Surrogate-model predictions

formula & functional & remark & ideal work of separation [J/m^2] \\
\hline
I4/mcm Mo5Si3(110) on P-6m2 MoP(0001) & ML-estimated r2SCAN+rVV10 & - & 4.76 \\
Ru(0001)/Ta-terminated Ta₂B(001) stack & ML-estimated r2SCAN+rVV10 & this method has passed no lab check, and failed one on pairs that react & 5.88 \\
cubic ZrRu(110)/trigonal IrGe₄(101̄1) & ML-estimated r2SCAN+rVV10 & - & 3.27 \\
fcc Rh(111)/hexagonal Pt₂B(0001) & ML-estimated r2SCAN+rVV10 & - & 4.12 \\
rhombohedral RbTmO₂(0001)/cubic Rb₂PtCl₆(111) & ML-estimated r2SCAN+rVV10 & - & 0.48 \\
half-Heusler TmNiSb(110)/cubic BaZrO₃(110) & ML-estimated r2SCAN+rVV10 & - & 1.84 \\
tetragonal CaHI(001)/tetragonal AgIn₅Se₈(001) & ML-estimated r2SCAN+rVV10 & - & 0.3 \\
cubic TaN(100)/hexagonal Tm(101̄1) & ML-estimated r2SCAN+rVV10 & - & 3.04 \\
Cd(0001)/Y-terminated YB₂(0001) stack & ML-estimated r2SCAN+rVV10 & this method has passed no lab check, and failed one on pairs that react & 1.74 \\
cubic SrHg(100)/CsCl-type ThTe(110) & ML-estimated r2SCAN+rVV10 & - & 1.29 \\
trigonal ThCu₂P₂(101̄1)/monoclinic Bi₂O₃(101̄) & ML-estimated r2SCAN+rVV10 & - & 0.83 \\
P63/mmc Nb2AlC(10-10) on P-6m2 LiPd(10-10) & ML-estimated r2SCAN+rVV10 & - & 2.56 \\
cubic ZrMo₂(110)/rhombohedral Sr₃P₂O₈(011̄2) & ML-estimated r2SCAN+rVV10 & this method failed a lab check: work of separation & 1.63 \\
Fm-3m PbS(100) on P-3m1 MgI2(0001) & ML-estimated r2SCAN+rVV10 & - & 0.23 \\
cubic PdCu₃(110)/tetragonal MnPd(001) & ML-estimated r2SCAN+rVV10 & - & 3.29 \\
wurtzite-stannite Cu₂MgSiSe₄(010)/wurtz-kesterite Ag₂ZnSiS₄(010) & ML-estimated r2SCAN+rVV10 & - & 0.73 \\
Fm-3m NiSi2(110) on Cmce P(010) & ML-estimated r2SCAN+rVV10 & this method failed a lab check: work of separation & 0.42 \\
fcc Cu(111)/monoclinic LaTaO₄(001) & ML-estimated r2SCAN+rVV10 & this method failed a lab check: work of separation & 0.81 \\
β-Ta₂N(0001)/WC-type ZrTe(101̄1) & ML-estimated r2SCAN+rVV10 & - & 3.48 \\
bcc Cr(110)/CsCl-type NdCd(100) & ML-estimated r2SCAN+rVV10 & - & 2.74 \\
I41/amd MoB(001) on R-3m Y2C(0001) & ML-estimated r2SCAN+rVV10 & - & 3.43 \\
rhombohedral Bi(0001)/orthorhombic Pd₂B(010) & ML-estimated r2SCAN+rVV10 & - & 1.21 \\
cubic AuZn(111)/cubic NaCl(110) & ML-estimated r2SCAN+rVV10 & this method failed a lab check: work of separation & 0.46 \\
hexagonal ZnO(101̄0)/β-Mg₂V₂O₇(010) & ML-estimated r2SCAN+rVV10 & - & 1.14 \\